Please note that all values here are machine-learned estimates of the indicated method's results, not actual calculations or measurements. Some random noise has been added.

[surrogate HSE06] The defect-defect binding energy for the nearest-neighbour pair of the W-on-Si substitution and the Se-on-Si substitution in SiGe, ordered as zinc blende (the real alloy is random) (remark: all defects neutral) is about 1.3 eV.
Surrogate HSE06 puts the defect binding energy (pair and separate parts all uncharged, positive means bound) for SiGe, ordered as zinc blende (the real alloy is random) containing the Sr-on-Ge substitution and Co substituting for Si as nearest neighbours at 1.84 eV.
With surrogate HSE06, the pair binding energy (neutral charge states, negative if unbound) for Zn on a host lattice site next to the Sn_Ge substitutional defect in germanium is -0.2 eV.
The segregation energy per dopant atom obtained with surrogate r2SCAN for the Ca (fcc)/Ge(001) heterointerface hosting one Nb atom in an interstitial position (remark: an idealized interface) is about -1.68 eV.
What does surrogate HSE06 give for the total binding energy (fully separated minus clustered, neutral charge states throughout) of the vacancy-centred Sb2SiV cluster in Ge (Fd-3m)? 3.1 eV.
